Machine-learning estimates for materials that may not exist (not simulated directly)

With ML-r2SCAN, we obtain for Ba2MgBiO6 in P-3m1 a reflectance (450 nm) of 9 %.
Calculations on La3YGa3SiRh4 in P-6m2, hexagonal with ML-r2SCAN yield a reflectance (450 nm) of 51 %.
Calculations on La6CoAs2 in P-62m with ML-r2SCAN yield a reflectance (450 nm) of 47 %.
With ML-r2SCAN, we obtain for Cr7FeCo28Ge8 in P-3m1, trigonal a reflectance (450 nm) of 56 %.